Estimates for ideal, clean interfaces

I4/mmm TiH2(101)/Pmn21 Ag3AsS4(010) | surrogate r2SCAN+rVV10 (remark: this method failed a lab check: work of separation) | work of separation W_sep: 1.24 J m-2
Im-3m Cr(111)/I4/mcm Ta2B(101) | surrogate r2SCAN+rVV10 | work of separation W_sep: 4.66 J m-2